Crystal & Theory & Remark & Interfacial work of adhesion (bounded above by 2γ of the metal) [J/m2] \\
\hline
Sr(111) on Hf-ended SrHfO3(010) (orthorhombic perovskite structure) & ML-r2SCAN+rVV10 & this method failed a lab check & 0.88 \\
Ce(111) on YVO4(110) (zircon structure) & ML-r2SCAN+rVV10 & this method failed a lab check & 1.61 \\
CuAu(101) on TiSi2(001) (C54 structure) & ML-r2SCAN+rVV10 & this method failed a lab check & 2.78 \\
Sr(111) coating on Pb-terminated PbTiO$_{3}$(100) & ML-r2SCAN+rVV10 & this method failed a lab check & 0.77 \\
Re(0001) coating on Mo$_{2}$N(101) & ML-r2SCAN+rVV10 & this method failed a lab check & 4.40 \\
Cr(110) coating on NiSi(111) & ML-r2SCAN+rVV10 & this method failed a lab check & 3.98 \\
Al(001) coating on Zr-terminated SrZrO$_{3}$(101) & ML-r2SCAN+rVV10 & this method failed a lab check & 1.25 \\
Pt$_{3}$Sn(111) coating on LaB$_{6}$(111) & ML-r2SCAN+rVV10 & this method failed a lab check & 2.11 \\
Pt(001) coating on TaSi$_{2}$(10$\bar{1}$1) & ML-r2SCAN+rVV10 & this method failed a lab check & 4.92 \\
AgMg(110) coating on CaO(001) & ML-r2SCAN+rVV10 & this method failed a lab check & 0.73 \\
Sn(100) coating on α-silicon nitride-structured Si$_{3}$N$_{4}$(0001) & ML-r2SCAN+rVV10 & this method failed a lab check & 0.92 \\
W(110) coating on Ta-terminated Ta$_{2}$N(10$\bar{1}$1) & ML-r2SCAN+rVV10 & this method failed a lab check & 5.1 \\
Al$_{3}$Sc(111) coating on corundum-structured In$_{2}$O$_{3}$(11$\bar{2}$0) & ML-r2SCAN+rVV10 & this method failed a lab check & 2.30 \\
La(111) coating on Si$_{2}$N$_{2}$O(010) & ML-r2SCAN+rVV10 & this method failed a lab check & 1.81 \\
Tl(0001) coating on LaB$_{6}$(111) & ML-r2SCAN+rVV10 & this method failed a lab check & 0.81 \\
Zr(0001) coating on InTaO$_{4}$(010) & ML-r2SCAN+rVV10 & this method failed a lab check & 3.32 \\
Mg(0001) coating on MgWO$_{4}$(010) & ML-r2SCAN+rVV10 & this method failed a lab check & 0.66 \\
Pt(111) coating on NbB(111) & ML-r2SCAN+rVV10 & this method failed a lab check & 4.21 \\
Li(110) on VC(001) (rock salt structure) & ML-r2SCAN+rVV10 & this method failed a lab check & 1.10 \\
Hf(0001) on V2C(110) (ζ-Fe2N structure) & ML-r2SCAN+rVV10 & this method failed a lab check & 4.26 \\
Ni(111) coating on TiC(110) & ML-r2SCAN+rVV10 & this method failed a lab check & 4.85 \\
Bi(0001) coating on W$_{2}$C(101) & ML-r2SCAN+rVV10 & this method failed a lab check & 0.61 \\
Fe(110) on Ta-ended Ta2N(10−11) (ε-Fe2N structure) & ML-r2SCAN+rVV10 & this method failed a lab check & 4.45 \\
Tl(0001) coating on Nb$_{2}$O$_{5}$(110) & ML-r2SCAN+rVV10 & this method failed a lab check & 0.58 \\